compound & theory & remark & n-type Schottky barrier [eV] \\
\hline
bcc Na (110)/tetragonal ScPO4 (100) & ML-r²SCAN+rVV10 with HSE06 band edges & this method failed a lab check & 1.19 \\
P63/mmc Hf(0001) on R-3m Sb2Te3(0001) & ML-r²SCAN+rVV10 with HSE06 band edges & this method failed a lab check & -0.20 \\
hexagonal Ti (0001)/TiSi2-type RuAl2 (001) & ML-r²SCAN+rVV10 with HSE06 band edges & this method failed a lab check & 0.76 \\
orthorhombic HfSi (210)/orthorhombic KAuO2 (011) & ML-r²SCAN+rVV10 with HSE06 band edges & this method failed a lab check & 0.92 \\
Fm-3m Al(111) on Fm-3m PbSe(110) & ML-r²SCAN+rVV10 with HSE06 band edges & this method failed a lab check & -0.35 \\
fluorite-type PrH2 (110)/cubic TiCoSb (110) & ML-r²SCAN+rVV10 with HSE06 band edges & this method failed a lab check; 4f levels left out & 0.56 \\
γ′-Cu3Al (100)/tetragonal InGaP2 (001) [zincblende (100)] & ML-r²SCAN+rVV10 with HSE06 band edges & this method failed a lab check & 1.01 \\
tetragonal WSi2 (101)/monoclinic BaBiO3 (010) & ML-r²SCAN+rVV10 with HSE06 band edges & this method failed a lab check & -0.17 \\
TiSi2 (010) [Fddd]/Ruddlesden-Popper Ba2ZrS4 (001) & ML-r²SCAN+rVV10 with HSE06 band edges & this method failed a lab check & -0.71 \\
bcc Ta (110)/tetragonal ZnSnP2 (110) & ML-r²SCAN+rVV10 with HSE06 band edges & this method failed a lab check & 0.73 \\
hexagonal WC (10-10)/cubic BAs (100) & ML-r²SCAN+rVV10 with HSE06 band edges & this method failed a lab check & 1.21 \\
cubic ZrRh3 (100)/orthorhombic LaYO3 (100) & ML-r²SCAN+rVV10 with HSE06 band edges & this method failed a lab check & 2.60 \\
monoclinic ZrTe3 (001)/cubic PbSe (111) & ML-r²SCAN+rVV10 with HSE06 band edges & this method failed a lab check & 0.55 \\
orthorhombic TiSi (001)/tetragonal AlGaAs2 (100) [zincblende (110)] & ML-r²SCAN+rVV10 with HSE06 band edges & this method failed a lab check & 0.89 \\
P-62m Pd2Ge(10-10) on Pmc21 AlGaN2(100) [wurtzite (11-20)] & ML-r²SCAN+rVV10 with HSE06 band edges & this method failed a lab check & 2.17 \\
C15 NdPt2 (110)/orthorhombic FeP2 (001) & ML-r²SCAN+rVV10 with HSE06 band edges & this method failed a lab check; 4f levels left out & 0.77 \\